According to ML-r2SCAN+rVV10 with HSE06 band edges, a Cd(0001)/wurtzite-structured ZnO(11−20) stack has a Schottky barrier height for electrons of 0.00 eV.

According to ML-r2SCAN+rVV10, 2L-Ti₅AlI₂ (remark: this method failed a lab check) has a work of separation W_sep of 0.365 J m-2.

According to ML-r2SCAN, melt-quenched amorphous Hf₀.₃₉La₀.₃₂Nb₀.₂₉O₁.₉₈ (remark: a learned potential made the glass) has a static dielectric constant ε_0 of 21.8.

According to ML-r2SCAN with HSE06 band edges, N on S's site in CuZn3InS5 [P1] (in the growth that favours it most) (remark: further charges may be stable) has a formation energy with the Fermi level at midgap of 2.08 eV.

According to ML-r2SCAN+U and HSE06, Sr₆Pt₅O₁₅ [R32] has a high-frequency relative permittivity of 4.59.

According to ML-r2SCAN+rVV10, the CuZn(110)/MoS₂ monolayer contact has an unrelaxed interfacial cleavage energy of 0.66 J m-2.

According to ML-r2SCAN+rVV10 with HSE06 band edges, the Ru(10-11)/InSe monolayer contact (remark: this method failed a lab check) has a Schottky barrier height for electrons of 0.98 eV.

According to an ML model of a dielectric-dependent hybrid + SOC, β-Al0.25In0.25Ga1.5O3/β-Al1.5Ga0.5O3 on β-Al0.75Ga1.25O3(−201) (remark: this method failed a lab check) has a conduction-band offset (second layer minus the first layer) of 1.18 eV.